Estimates for ideal, clean interfaces

Task: estimate the estimated r2SCAN+rVV10 result for a PdSi(011) [Pnma]/CaAg(001) [Cmcm] stack.
Answer: work of separation 2.32 J m-2